Read every value below as a machine-learned estimate of what the stated method would give, not as a calculation or measurement. Some random noise has been added.

The interfacial work of separation (both surfaces relaxed, impurity retained by the one that binds it more strongly) that ML-estimated r2SCAN+rVV10 assigns to an overlayer of In(101) on rock salt-type VC(110) with an amount of C equivalent to 0.94 ML at the buried interface (remark: this method has passed no lab check, and failed one on pairs that react) is about 0.94 J/m2.
Going by ML-estimated r2SCAN, the interfacial work of separation for wurtzite-type AlN(11-20) coated with Li(110), with Cl at 9.4 atoms per nm² at the boundary (remark: not checked against measurements) should be 1.34 J/m2.
Result for Co(0001) on pseudobrookite-type Ta3N5(011) with H at a dose of 1.3e15 cm^-2 trapped beneath the film (remark: this method failed its lab check), ML-estimated r2SCAN+rVV10 level, work of adhesion (energy per area to part the interface into relaxed surfaces, leaving the impurity where the energy is lower): 1.0 J/m2.
For a system consisting of an interface holding N at 10.6 atoms per nm² between Fe(110) and Co-ended CoSi(111) (FeSi structure) (remark: not checked against measurements), the ML-estimated r2SCAN work of separation is 2.28 J/m².
Modelling the interface between TiN(001) and WSi2(001) (molybdenum disilicide structure) containing H at a dose of 7.3e14 cm^-2 (remark: this method has passed no lab check, and failed one on pairs that react) with ML-estimated r2SCAN+rVV10, one finds that the relaxed work of separation (cost per unit area of detaching the film, with the impurity on the more favourable face) is about 1.6 J/m².
For Cr(110) on VN(110) (rock salt structure) with 8.4e14 atoms/cm² of S between them (remark: this method has passed no lab check, and failed one on pairs that react), the ML-estimated r2SCAN+rVV10 relaxed adhesion energy (work per area to split the interface, minimized over which surface keeps the impurity) is about 1.2 J/m2.
The ML-estimated r2SCAN result for the work of adhesion (energy per area to part the interface into relaxed surfaces, leaving the impurity where the energy is lower) of an overlayer of Au(111) on ZrO2(001) (baddeleyite structure) with 2.5 atoms of C per square nanometre at the buried interface (remark: not checked against measurements) is 0.6 J/m2.
When Ba(110) in contact with Y-ended YB2(11-21) (aluminium diboride structure) across an interface containing 7.1 B atoms per square nanometre (remark: not checked against measurements) is treated with ML-estimated r2SCAN, the relaxed separation work is 1.25 J/m2.
With ML-estimated r2SCAN, the relaxed adhesion energy (work per area to split the interface, minimized over which surface keeps the impurity) for the Tl(0001)/TiC(001) (rock salt structure) junction incorporating 13.4 atoms of C per square nanometre (remark: not checked against measurements) is 1.1 J/m2.
The table lists the ML-estimated r2SCAN relaxed film-substrate work of separation for an overlayer of Al(111) on ε-TaN-type TaN(11-20) with an amount of Cl equivalent to 0.61 ML at the buried interface (remark: not checked against measurements) as 0.2 J/m².
Turning to Nb2O5(111) (B-type pentoxide structure) coated with Ga(010), with Mg at 6.9 atoms per nm² at the boundary (remark: this method failed a lab check: a work of adhesion's change between two substrates), the ML-estimated r2SCAN+rVV10 relaxed work of separation (impurity left on the energetically preferred surface) amounts to 1.7 J/m2.
Modelling the RuAl(110)/rock salt-type VC(110) interface after the addition of a sheet density of 1.1e15 Ti atoms per cm² (remark: this method has passed no lab check, and failed one on pairs that react) with ML-estimated r2SCAN+rVV10, one finds that the relaxed adhesion energy (work per area to split the interface, minimized over which surface keeps the impurity) is 4.66 J/m2.
For the relaxed separation work of an overlayer of Nb(110) on β-YF3-type YF3(010) with N impurities at 6.0e14 cm⁻² at the buried interface (remark: this method failed a lab check: a work of adhesion's change between two substrates), ML-estimated r2SCAN+rVV10 yields about 0.9 J/m2.
The relaxed adhesion energy (work per area to split the interface, minimized over which surface keeps the impurity) that ML-estimated r2SCAN+rVV10 assigns to Bi(0001) on Mo-ended rhombohedral MoB2-type MoB2(0001) with 1.3e15 atoms/cm² of N where the two meet (remark: this method has passed no lab check, and failed one on pairs that react) is about 0.6 J/m².
With ML-estimated r2SCAN, the interfacial work of separation for Pt3Sn(111) bonded to S-ended 211 MAX-type Ti2SC(0001) with 0.94 ML of B in between (remark: not checked against measurements) is 1.27 J/m².
What does ML-estimated r2SCAN give for the relaxed adhesion energy (work per area to split the interface, minimized over which surface keeps the impurity) of Mg(0001) on calcium hexaboride-type LaB6(111) with F at an areal density of 12.6 nm^-2 between them (remark: not checked against measurements)? 0.2 J/m2.
The ML-estimated r2SCAN+rVV10 value of the relaxed work of separation (cost per unit area of detaching the film, with the impurity on the more favourable face) for the Rh(111)-on-YF3(010) (β-YF3 structure) interface carrying Al at 9.0 atoms per nm² (remark: this method failed a lab check: a work of adhesion's change between two substrates) is 0.4 J/m².
The ML-estimated r2SCAN prediction for the interfacial work of separation (both surfaces relaxed, impurity retained by the one that binds it more strongly) of Au(111)/BaSO4(100) (baryte structure) with 3.5e14 atoms/cm² of C between film and substrate (remark: not checked against measurements) is 0.1 J/m².
